Q: What does ML-HSE06 + spin-orbit coupling give for the AlSb/In<sub>0.6875</sub>Al<sub>0.125</sub>Ga<sub>0.1875</sub>As interface, strained to InP<sub>0.8125</sub>Sb<sub>0.1875</sub> (001) (remark: this method failed a lab check)?
A: The electron barrier from the first layer into the second is -1.07 eV.

Q: What does ML-r²SCAN give for the (0001) manganese metastannate surface (R-3, No. 148)?
A: The ionization energy is 4.56 eV.

Task: estimate the ML-r²SCAN result for CaCu<sub>2</sub>Re<sub>4</sub>Si<sub>7</sub>B (C2, No. 5).
Answer: bulk modulus 188 GPa

Q: What does ML-r²SCAN give for amorphous 42.3Ta<sub>2</sub>O<sub>5</sub>–37.8La<sub>2</sub>O<sub>3</sub>–19.8SiO<sub>2</sub> (mol%) (remark: a learned potential made the glass)?
A: The formation energy is -3.28 eV/atom.

Task: estimate the ML-r2SCAN+rVV10 result for Al(111) on a TiAl-terminated Ti<sub>3</sub>AlN(001) substrate (remark: this method failed a lab check).
Answer: work of separation 2.59 J/m²

Q: What does ML-r2SCAN+rVV10 give for EuAgSb (P-62m, No. 189)?
A: The predicted band gap is 0.00 eV.

Q: What does ML-r²SCAN give for amorphous Si<sub>0.67</sub>Al<sub>0.25</sub>Ca<sub>0.08</sub>O<sub>0.718</sub>N<sub>0.718</sub> (remark: a learned potential made the glass)?
A: The static dielectric constant is 8.1.

Q: What does ML-r²SCAN give for AcSc<sub>3</sub>Te<sub>6</sub> (C2/m, No. 12) (temperature: 300)?
A: The mean lattice thermal conductivity with one isotope of each element at 300 K by the Boltzmann equation in r2SCAN is 2.05 W/(m K).

Q: What does ML-r²SCAN give for crystalline ZrC on amorphous HfSiO4 with 7 O/nm² between them (remark: a learned potential made the glass)?
A: The unrelaxed work of separation is 1.41 J/m².

Q: What does ML-HSE06 give for Tm on Ba's site in BaMg3TiN4 (Cm) (remark: further charges may be stable; 4f levels left out)?
A: The transition level above valence band (+1/0) is 2.90 eV.

Q: What does ML-r²SCAN give for CaYNi<sub>2</sub> (Amm2, No. 38)?
A: The plasma frequency is 3.49 eV.

Q: What does ML-r²SCAN give for Zr<sub>2</sub>Ti<sub>3</sub>Sc<sub>3</sub> (P-1, No. 2)?
A: The plasma frequency is 1.91 eV.

Task: estimate the ML-r2SCAN+rVV10 result for C<sub>18</sub>H<sub>10</sub>Br<sub>2</sub> (P-1, No. 2).
Answer: predicted band gap 2.47 eV

Task: estimate the ML-r2SCAN+U and HSE06 result for Sr<sub>2</sub>Mn<sub>3</sub>V<sub>5</sub>In<sub>2</sub>O<sub>22</sub> (I4/mmm, No. 139).
Answer: electronic permittivity 4.27

Task: estimate the ML-HSE06 result for Se on Zn's site in CdZnSe2 (I-42d) (remark: further charges may be stable).
Answer: transition level above valence band (+1/0) 0.54 eV

Task: estimate the ML-r2SCAN+rVV10 result for amorphous Al<sub>51</sub>Sn<sub>29</sub>Te<sub>20</sub> (remark: a learned potential made the glass).
Answer: Young's modulus 57 GPa